Task: estimate the ML-r2SCAN+rVV10 result for Ni(001) on SrVO3(110) (cubic perovskite structure).
Answer: interface distance d$_{int}$ 1.33 Å

Q: What does ML-r2SCAN+rVV10 give for Pt$_{3}$Sn(111) bonded to Y$_{2}$SiO$_{5}$($\bar{1}$11) (X2 oxyorthosilicate type)?
A: The interface distance d$_{int}$ is 2.14 Å.

Q: What does ML-r2SCAN+rVV10 give for Pb(001) bonded to La-terminated La$_{2}$SiO$_{5}$(010) (X1 oxyorthosilicate type)?
A: The interface distance d$_{int}$ is 2.55 Å.

Task: estimate the ML-r2SCAN+rVV10 result for Bi(0001) bonded to MgAl$_{2}$O$_{4}$(001) (spinel type).
Answer: interface distance d$_{int}$ 3.18 Å

Q: What does ML-r2SCAN+rVV10 give for CuPd(110) bonded to La-terminated La$_{2}$SiO$_{5}$(010) (X1 oxyorthosilicate type)?
A: The interface distance d$_{int}$ is 2.02 Å.

Q: What does ML-r2SCAN+rVV10 give for Ca(111) bonded to AlN(11$\bar{2}$0) (wurtzite type)?
A: The interface distance d$_{int}$ is 2.14 Å.

Q: What does ML-r2SCAN+rVV10 give for Zn(0001) bonded to MoO$_{2}$(100) (tugarinovite type)?
A: The interface distance d$_{int}$ is 2.14 Å.

Q: What does ML-r2SCAN+rVV10 give for Pd(111) bonded to V$_{2}$O$_{5}$(001) (shcherbinaite type)?
A: The interface distance d$_{int}$ is 1.86 Å.

Q: What does ML-r2SCAN+rVV10 give for Cr(110) bonded to LaPO$_{4}$(001) (monazite type)?
A: The interface distance d$_{int}$ is 1.55 Å.

Q: What does ML-r2SCAN+rVV10 give for AgMg(110) on MoSi-ended Mo5Si3(110) (W5Si3 structure)?
A: The interface distance d$_{int}$ is 2.08 Å.

Task: estimate the ML-r2SCAN+rVV10 result for Cu(111) bonded to Pd$_{2}$Si(11$\bar{2}$1) (Fe2P type).
Answer: interface distance d$_{int}$ 1.89 Å

Task: estimate the ML-r2SCAN+rVV10 result for Al$_{3}$Sc(111) bonded to TiB(210) (FeB type).
Answer: interface distance d$_{int}$ 1.81 Å